ML estimates for known or invented materials (not simulated directly)

We ran ML-r²SCAN+rVV10 with HSE06 band edges on Te(Hg) in ordered Zn₀.₂₅Hg₀.₇₅Te (space group #215) (remark: further charges may be stable) and found that its trap level E_t − E_v (+/0) is 0.20 eV.
We ran ML-r²SCAN with HSE06 band edges on As on Si's site in SiTiO4 (space group I41/a) (remark: further charges may be stable) and found that its trap level E_t − E_v (+/0) is 3.45 eV.
When O vacancy in La2Ag2O2TeSe (space group P4mm) is calculated with ML-HSE06 hybrid DFT (remark: further charges may be stable), the trap level E_t − E_v (+/0) is 1.77 eV.
When W on Nb's site in Ba2Nb2O7 (space group Cmc21) is calculated with ML-DD-RSH-CAM (remark: further charges may be stable), the trap level E_t − E_v (+/0) is 4.41 eV.
We ran ML-r²SCAN with HSE06 band edges on Cr(Cu) in wurtz-stannite Cu₂CdSiS₄ (remark: further charges may be stable) and found that its trap level E_t − E_v (+/0) is 1.05 eV.
We ran ML-r²SCAN with HSE06 band edges on Br(S) in SiS₂ (space group #122) (remark: further charges may be stable) and found that its trap level E_t − E_v (+/0) is 2.70 eV.
We ran ML-HSE06 hybrid DFT on Si(B) in AgBO₂ (space group #9) (remark: further charges may be stable) and found that its trap level E_t − E_v (+/0) is 0.75 eV.
When V(O) in Fr₂HgO₂ (space group #139) is calculated with ML-r²SCAN with HSE06 band edges (remark: further charges may be stable), the trap level E_t − E_v (+/0) is 1.35 eV.